Source of all values: a machine-learned model estimating the named method's output, not calculations or measurements. Some random noise has been added.

This section concerns the ZrGe (FeB type)/Si(001) heterointerface hosting a single Mo interstitial (remark: an idealized interface), whose interface segregation energy in ML-predicted r²SCAN is -2.5 eV.
When an interstitial F atom at the boundary between Ge(001) and a film of HfSi$_2$ (remark: an idealized interface) is treated with ML-predicted r²SCAN, the dopant segregation energy (positive if the dopant prefers the semiconductor interior to every interface site) is about -2.21 eV.
Next is a single H interstitial at the Gd$_3$Si$_5$ (AlB2 type with ordered vacancies)/Ge(110) interface (remark: an idealized interface), where ML-predicted r²SCAN puts the interface segregation energy (lowest-energy interface site minus semiconductor bulk site) at -1.9 eV.
Based on ML-predicted r²SCAN, the bulk-to-interface segregation energy for the B_Si substitutional defect at the boundary between Si(110) and a film of Gd$_3$Si$_5$ (AlB2 type with ordered vacancies) (remark: an idealized interface) is estimated at -1.28 eV.
The segregation energy that ML-predicted r²SCAN assigns to Be occupying one Si site at the interface of SiGe(001) with an overlayer of Cr (remark: an idealized interface) is about -0.82 eV.
The minimum segregation energy (interface minus semiconductor interior, at the most favourable site) obtained with ML-predicted r²SCAN for an interface between Re (hcp) and Si(001) containing one Cr atom in an interstitial position (remark: an idealized interface) is -2.09 eV.
The ML-predicted r²SCAN data give the interface segregation energy (lowest-energy interface site minus semiconductor bulk site) for the Al_Ge substitutional defect located at the Ge(111)/BaSi boundary (remark: an idealized interface) as about -0.5 eV.
